According to ML-HSE06 on a learned potential's paths, C vacancy diffusion in C13H9BrOS (P21) (ion charge: 2, path: the easiest) has a migration barrier of 0.9 eV.
According to ML-r2SCAN, CuZnTi2O6 (R3) has a bulk modulus of 181 GPa.
At the ML-r2SCAN+U level, CaMn4O5 (Pnnn) shows a mean electron mass of 0.4 m_e.
At the ML-r2SCAN+rVV10 level, a (101) slab of strontium arsenide (P42/nmc) shows an ionization energy of 3.0 eV.
According to an ML model of the study of adsorption in HSE06 (starting from r2SCAN's structures), the (100) surface of Sc3Al2B3N8 (P21) has an adsorption energy of S by HSE06 of -0.8 eV.
According to ML-r2SCAN with HSE06 band edges, NiAs on an AlSb(110) substrate (remark: this method failed a lab check) has an electron barrier of 0.9 eV.
According to ML-r2SCAN+rVV10 with HSE06 band edges, YAlO3(100) on hexagonal GaN(10-10), lattice match 2 has a valence offset (film less substrate) of -2.1 eV.
At the ML-r2SCAN+U level, Ni3Pt3Rh4Ir2O18 (Pbam) shows an estimated band gap of 0.2 eV.